Approximate values from a learned model for real and hypothetical materials (not calculations):

When the (110) surface of KYAt4 (space group C2/c) is calculated with ML-r2SCAN+rVV10, the ionization potential is 5.7 eV.